Machine-learning estimates, not calculations

1. ZnGeN2(010) [Pna21]/ZnO(11-20) [P63mc] interface: estimated r2SCAN+rVV10 work of separation 3.21 J/m²
2. Fm-3m Fe3Si(111) on I-42d CdSnP2(110): estimated r2SCAN+rVV10 (remark: this method failed a lab check: work of separation) work of separation 2.48 J/m²
3. Rh(111) [Fm-3m]/TaSi2(10-11) [P6422] interface: estimated r2SCAN+rVV10 work of separation 4.75 J/m²
4. BaMoO3(111) [Pm-3m]/Au(111) [Fm-3m] interface: estimated r2SCAN+rVV10 work of separation 2.49 J/m²
5. B6O(10-11) [R-3m]/SrAgP(10-10) [P63/mmc] interface: estimated r2SCAN+rVV10 work of separation 1.07 J/m²
6. interface between Pt(001) and PbF2(110): estimated r2SCAN+rVV10 (remark: this method failed a lab check: a work of adhesion's change between two substrates) work of separation 0.7 J/m²
7. Pnma IrSi(011) on R-3m KBiS2(11-20): estimated r2SCAN+rVV10 (remark: this method failed a lab check: work of separation) work of separation 0.95 J/m²
8. Sr2Ru3O10(100) [C2/m]/Cu2ZnGeSe4(101) [I-42m] interface: estimated r2SCAN+rVV10 (remark: this method failed a lab check: work of separation) work of separation 0.7 J/m²
9. interface between Ir(111) and Ca-terminated CaSnO3(010): estimated r2SCAN+rVV10 (remark: this method failed a lab check: a work of adhesion's change between two substrates) work of separation 1.16 J/m²
10. P63/mcm Hf5Al3N(10-10) on I4mm Pb2ZrTiO6(100) [perovskite (110)]: estimated r2SCAN+rVV10 (remark: this method failed a lab check: work of separation) work of separation 2.77 J/m²
11. P63/mmc Ta2AlC(0001) on Pm-3m PrB6(111): estimated r2SCAN+rVV10 work of separation 4.29 J/m²
12. Ta3N5(001) [Cmcm]/AgAlS2(110) [I-42d] interface: estimated r2SCAN+rVV10 work of separation 1.86 J/m²
13. Mo5Si3(101) [I4/mcm]/TiO2(101) [P42/mnm] interface: estimated r2SCAN+rVV10 (remark: this method failed a lab check: work of separation) work of separation 2.25 J/m²
14. Im-3m Mo(110) on Pm-3m YAg(110): estimated r2SCAN+rVV10 work of separation 3.18 J/m²
15. V3B4(001) [Immm]/CuAl2(211) [I4/mcm] interface: estimated r2SCAN+rVV10 work of separation 3.98 J/m²
16. P-6m2 WC(10-10) on P4/nmm PaAs2(001): estimated r2SCAN+rVV10 work of separation 2.46 J/m²
17. Ir3Ge7(110) [Im-3m]/SnF3(110) [Fm-3m] interface: estimated r2SCAN+rVV10 (remark: this method failed a lab check: work of separation) work of separation 1.08 J/m²
18. V3Ge(100) [Pm-3n]/YSe(100) [Fm-3m] interface: estimated r2SCAN+rVV10 work of separation 1.77 J/m²
19. TaNi2(110) [I4/mmm]/PbI2(0001) [P63mc] [4H polytype] interface: estimated r2SCAN+rVV10 (remark: this method failed a lab check: work of separation) work of separation 0.7 J/m²
20. AlInP2(100) [P-4m2] [zincblende (110)]/AlF3(10-14) [R-3c] interface: estimated r2SCAN+rVV10 work of separation 1.06 J/m²
21. ErMg(110) [Pm-3m]/Na(100) [Im-3m] interface: estimated r2SCAN+rVV10 work of separation 0.8 J/m²
22. Cs2P3(111) [Fmmm]/BaMg2P2(10-11) [P-3m1] interface: estimated r2SCAN+rVV10 work of separation 0.36 J/m²
23. ZnS(110) [F-43m]/CaTiO3(001) [Pnma] interface: estimated r2SCAN+rVV10 work of separation 1.04 J/m²
24. Cu15Si4(100) [I-43d]/Hf(10-10) [P63/mmc] interface: estimated r2SCAN+rVV10 work of separation 3.93 J/m²